{"formula": "BaAuSi", "sg": "P213", "xc": "ML-DFT (r2SCAN)", "reflectance at 650 nm [%]": 42.9}